Source of all values: a machine-learned model estimating the named method's output, not calculations or measurements. Some random noise has been added.

Evaluating the binding energy (separated minus paired, all defects neutral) for Cr at a site normally held by Ge in the first coordination shell of the Zr_i defect in Ge with estimated HSE06 gives 2.85 eV.
This section concerns the defect in Si made by adding the C_i defect to a monovacancy with two Be substituted in its first shell, whose attachment energy (one extra neutral interstitial joining a neutral cluster, positive if bound) in estimated HSE06 is 4.8 eV.
The estimated HSE06 value of the neutral binding energy (referenced to the two isolated neutral defects, positive if pairing is favoured) for a substitutional Ru atom as a nearest neighbour of an extra Cr atom between lattice sites in germanium is about 2.2 eV.
For the S interstitial and interstitial Ni in adjacent positions in the germanium lattice, the neutral-pair binding energy expected from estimated HSE06 is 0.9 eV.
Based on estimated HSE06, the interstitial trapping energy (energy before capture minus energy after, neutral charge states throughout) for the N interstitial trapped by a cluster of one Ga substituted next to a vacancy in Si is estimated at about 4.50 eV.
